Machine-learning estimates, not calculations

compound  space group  system  theory  remark  result
monoclinic HfO2  P21/c  B on Hf's site next to Ta on Hf's site  ML-estimated HSE06  -  binding energy Eb (Fermi level in the middle of the gap, positive = bound) 0.55 eV
4H-SiC  P63mc  O on C's site next to interstitial Cu  surrogate HSE06  shallow levels aren't counted  (+/0) defect level above the top of the valence band 2.73 eV